# A fitted model's guesses for materials that may not exist (not first-principles results)

P63mc CdSe(10-10) on P4/mmm TaRu(101) was studied in ML-r2SCAN+rVV10 (remark: this method failed a lab check), where its W_sep equals 1.94 J m⁻². Within ML-r2SCAN+rVV10, Pm-3m LaZn(110) on F-43m ZnS(110) (remark: this method failed a lab check) is found to have a W_sep of 1.69 J m⁻². P63mc AlN(10-10) on P-4m2 CdZnTe2(001) [zincblende (100)] was studied in ML-r2SCAN+rVV10 (remark: this method failed a lab check), where its W_sep equals 1.01 J m⁻². I-4 ZnAl2Te4(100) on Pnma SrCaGe(001) was studied in ML-r2SCAN+rVV10 (remark: this method failed a lab check), where its W_sep equals 0.90 J m⁻². Within ML-r2SCAN+rVV10, tetragonal cadmium tin arsenide (100) grown on zircon-type tantalum borate (100) (remark: this method failed a lab check) is found to have a W_sep of 0.55 J m⁻². rhombohedral lanthanum aluminate (01-12) grown on cubic ScNiBi(110) was studied in ML-r2SCAN+rVV10 (remark: this method failed a lab check), where its W_sep equals 1.56 J m⁻². Within ML-r2SCAN+rVV10, Pa-3 MgTe2(100) on P21 Te2O5(10-1) (remark: this method failed a lab check) is found to have a W_sep of 1.25 J m⁻². wolframite indium niobate (010) grown on hexagonal tungsten diselenide (0001) was studied in ML-r2SCAN+rVV10 (remark: this method failed a lab check), where its W_sep equals 0.41 J m⁻². Cmcm YBO3(100) on C2/c NdNbO4(010) was studied in ML-r2SCAN+rVV10 (remark: this method failed a lab check), where its W_sep equals 1.31 J m⁻². hexagonal pentatitanium trisilicide (10-10) grown on rhombohedral barium hexafluoronickelate(IV) (11-20) was studied in ML-r2SCAN+rVV10 (remark: this method failed a lab check), where its W_sep equals 5.18 J m⁻². Within ML-r2SCAN+rVV10, trigonal germanium dioxide (10-10) grown on rhombohedral BiAlO3(11-20) (remark: this method failed a lab check) is found to have a W_sep of 2.66 J m⁻². fluorite calcium fluoride (110) grown on half-Heusler niobium iron antimonide (110) was studied in ML-r2SCAN+rVV10 (remark: this method failed a lab check), where its W_sep equals 0.92 J m⁻². rhombohedral antimony(0001) grown on hexagonal tungsten disulfide (0001) was studied in ML-r2SCAN+rVV10 (remark: this method failed a lab check), where its W_sep equals 0.29 J m⁻². α-Pt2Si(112) grown on stannite Cu2CdSnTe4(101) was studied in ML-r2SCAN+rVV10 (remark: this method failed a lab check), where its W_sep equals 1.37 J m⁻². rhombohedral PdCoO2(0001) grown on rhombohedral RbTmO2(0001) was studied in ML-r2SCAN+rVV10 (remark: this method failed a lab check), where its W_sep equals 0.67 J m⁻². cubic cesium hexachloroplatinate (110) grown on β-BaB2O4(11-20) was studied in ML-r2SCAN+rVV10 (remark: this method failed a lab check), where its W_sep equals 0.34 J m⁻². Within ML-r2SCAN+rVV10, I4/mmm Ca4Sb2O(001) on P4mm BaTiO3(210) (remark: this method failed a lab check) is found to have a W_sep of 1.19 J m⁻². Pnma GeS(001) on P4/nmm WO3(001) was studied in ML-r2SCAN+rVV10 (remark: this method failed a lab check), where its W_sep equals 0.37 J m⁻². perovskite praseodymium scandate (101) grown on cubic zinc sulfide (111)B, lattice match 2 was studied in ML-r2SCAN+rVV10 (remark: this method failed a lab check), where its W_sep equals 1.47 J m⁻². Within ML-r2SCAN+rVV10, Fd-3m MgCu2(111) on I4/mmm Ba2SnO4(001) (remark: this method failed a lab check) is found to have a W_sep of 0.97 J m⁻². Within ML-r2SCAN+rVV10, Heusler Co2FeGa(111) grown on bcc tungsten(110) (remark: this method failed a lab check) is found to have a W_sep of 5.17 J m⁻². Within ML-r2SCAN+rVV10, tetragonal iron platinum (100) grown on orthorhombic indium phosphate (112) (remark: this method failed a lab check) is found to have a W_sep of 1.73 J m⁻². Within ML-r2SCAN+rVV10, cubic barium fluoride (110) grown on fluorite-type mercuric fluoride (110) (remark: this method failed a lab check) is found to have a W_sep of 0.94 J m⁻². Within ML-r2SCAN+rVV10, hexagonal praseodymium(0001) grown on tetragonal lithium cyanamide (101) (remark: this method failed a lab check) is found to have a W_sep of 0.69 J m⁻².